Neural-network predictions for possibly hypothetical materials (not simulated directly).

When amorphous 39.9Al₂O₃-60.1SiO₂ (mol%) is calculated with an ML model of a learned potential, the mass density is 2.55 g/cm^3.